At the ML-r2SCAN+rVV10 level, Al2Fe6Co (C2/m, No. 12) shows an interband ε2 (3 eV) of 14.0.
According to ML-r²SCAN, La2ZrPdAs (P4/mmm, No. 123) has an interband ε2 (3 eV) of 11.6.
At the ML-r²SCAN level, Sc3GaSiRh7 (I-42d) shows an interband ε2 (3 eV) of 15.3.
According to ML-r²SCAN, Sr3Ru2Ge7 (Cmmm, No. 65) has an interband ε2 (3 eV) of 11.2.
According to ML-r²SCAN, MnNi2Cu (I4/mmm, No. 139) has an interband ε2 (3 eV) of 13.8.
At the ML-r²SCAN level, HfZrZn2Au (Amm2, No. 38) shows an interband ε2 (3 eV) of 11.7.
At the ML-r²SCAN level, ScRhPtIn (F-43m) shows an interband ε2 (3 eV) of 10.3.
At the ML-r²SCAN level, Al3Co4Si3Ni7Pd7 (Pm) shows an interband ε2 (3 eV) of 11.6.
At the ML-r²SCAN level, Yb6YAlCu3Ni2 (R-3, No. 148) shows an interband ε2 (3 eV) of 8.1.
At the ML-r²SCAN level, Sr3AgBRhCN (Fm-3m) shows an interband ε2 (3 eV) of 6.77.
At the ML-r²SCAN level, MgNi15Sn3Ge5 (Pmmm, No. 47) shows an interband ε2 (3 eV) of 9.1.
According to ML-r²SCAN, PtZnBi (F-43m, No. 216) has an interband ε2 (3 eV) of 14.9.
According to ML-r²SCAN, La3Y3Ga8Si4 (P6/mmm, No. 191) has an interband ε2 (3 eV) of 15.9.
According to ML-r²SCAN, CaPd3Ga4 (P4/mmm, No. 123) has an interband ε2 (3 eV) of 6.08.
According to ML-r²SCAN, Ca16Mg4V11Zn2Sn5 (Imm2) has an interband ε2 (3 eV) of 9.5.
At the ML-r²SCAN level, Tb2CaSn2 (C2/m) shows an interband ε2 (3 eV) of 11.9.
According to ML-r²SCAN, Pt2Au6InAl (C2/m, No. 12) has an interband ε2 (3 eV) of 9.8.
At the ML-r²SCAN level, Ta2SnAl4 (Cmcm, No. 63) shows an interband ε2 (3 eV) of 20.1.
At the ML-r²SCAN level, Hf2Pb2B (R-3m, No. 166) shows an interband ε2 (3 eV) of 15.5.
According to ML-r²SCAN, AuRuSbAl (F-43m) has an interband ε2 (3 eV) of 14.4.
At the ML-r²SCAN level, MgAg9In2 (P4/mmm, No. 123) shows an interband ε2 (3 eV) of 5.46.
At the ML-r²SCAN level, SrNiGa6 (P4/mmm, No. 123) shows an interband ε2 (3 eV) of 17.7.
At the ML-r²SCAN level, YPd6Ge4 (P-6m2) shows an interband ε2 (3 eV) of 12.8.
At the ML-r²SCAN level, FeMoLi4 (F-43m, No. 216) shows an interband ε2 (3 eV) of 11.4.